# Estimates from a network trained on simulations for materials that may not exist (not calculations)

We ran ML-DFT (r2SCAN) on the (100) surface of Hg2P3Cl [C2/c] and found that its ionization potential is 5.74 eV. When monoclinic GeLu₂O₅ (11-2) [#15] is calculated with ML-DFT (r2SCAN), the ionization potential is 6.84 eV. We ran ML-r²SCAN+rVV10 on tetragonal Li₂Se (102) [#96] and found that its ionization potential is 5.03 eV. When tetragonal O₂Si (100) [#85] is calculated with ML-DFT (r2SCAN), the ionization potential is 8.35 eV. We ran ML-DFT (r2SCAN) on triclinic Ge₃MgO₉Si (10-3) [#2] and found that its ionization potential is 7.64 eV. When monoclinic Rh₂S₆SiZn (20-1) [#8] is calculated with ML-r²SCAN+rVV10, the ionization potential is 5.65 eV. We ran ML-r²SCAN+rVV10 on orthorhombic Cl₄K₂Sr (111) [#55] and found that its ionization potential is 6.54 eV. We ran ML-DFT (r2SCAN) on monoclinic CrHfMg₂O₆ (11-2) [#14] and found that its ionization potential is 5.88 eV. We ran ML-DFT (r2SCAN) on orthorhombic Na₂O₇S₂ (100) [#43] and found that its ionization potential is 7.69 eV. When monoclinic AlInSiTe₇V₂ (20-1) [#12] is calculated with ML-DFT (r2SCAN), the ionization potential is 4.80 eV. When monoclinic Cd₂O₃Sr (512) [#12] is calculated with ML-r²SCAN+rVV10, the ionization potential is 4.48 eV. When tetragonal Ga₄In₆Se₂Te₂₇Th₂ (120) [#83] is calculated with ML-r²SCAN+rVV10, the ionization potential is 5.24 eV. When orthorhombic SnTe₄Zr (010) [#36] is calculated with ML-r²SCAN+rVV10, the ionization potential is 4.75 eV. We ran ML-r²SCAN+rVV10 on the (100) surface of Tl2PtSb4Se8 [P-1] and found that its ionization potential is 5.04 eV. When the (010) surface of Ga2TeS [Pnnm] is calculated with ML-r²SCAN+rVV10, the ionization potential is 5.56 eV. We ran ML-r²SCAN+rVV10 on the (001) surface of Cs2BeSnTe4 [Fddd] and found that its ionization potential is 4.43 eV. When orthorhombic GeO₄Tc (111) [#65] is calculated with ML-r²SCAN+rVV10, the ionization potential is 6.12 eV. We ran ML-DFT (r2SCAN) on monoclinic CN₆Si₄Y₂ (010) [#14] and found that its ionization potential is 3.84 eV. When orthorhombic FIPb (101) [#62] is calculated with ML-DFT (r2SCAN), the ionization potential is 6.36 eV. We ran ML-DFT (r2SCAN) on the (010) surface of KF [Cmcm] and found that its ionization potential is 6.23 eV. We ran ML-DFT (r2SCAN) on rhombohedral AgK₃Mo₂O₈ (01-12) [#166] and found that its ionization potential is 4.97 eV. We ran ML-DFT (r2SCAN) on the (21-1) surface of CsH3P2O7·H2O [P-1] and found that its ionization potential is 7.50 eV. When tetragonal Ag₂HgS₄Si (101) [#121] is calculated with ML-r²SCAN+rVV10, the ionization potential is 5.72 eV. We ran ML-DFT (r2SCAN) on the (010) surface of Li4Ca2ThAs4 [Immm] and found that its ionization potential is 3.79 eV. When trigonal La₂O₂Se (11-21) [#164] is calculated with ML-r²SCAN+rVV10, the ionization potential is 4.67 eV. When tetragonal Cu₄S₈Sn₅ (110) [#82] is calculated with ML-DFT (r2SCAN), the ionization potential is 4.96 eV. When monoclinic CaO₇Se₂ (12-1) [#14] is calculated with ML-DFT (r2SCAN), the ionization potential is 8.22 eV. When the (001) surface of Gd2NCl3 [Pbcn] is calculated with ML-DFT (r2SCAN), the ionization potential is 6.85 eV. When the (02-21) surface of Ba3La2Sb4 [R3] is calculated with ML-DFT (r2SCAN), the ionization potential is 3.33 eV. When cubic CaKP (110) [#216] is calculated with ML-r²SCAN+rVV10, the ionization potential is 3.18 eV. We ran ML-r²SCAN+rVV10 on triclinic C₁₆H₁₅NO₂ (01-1) [#2] and found that its ionization potential is 5.20 eV. When orthorhombic Ca₂In₂O₅ (012) [#62] is calculated with ML-DFT (r2SCAN), the ionization potential is 5.01 eV.